Properties predicted by machine learning.

Mg₃Nb₃Al₁₂Ni₁₇ intermetallic in No. 166; ML-r²SCAN; plasma frequency: 2.9 eV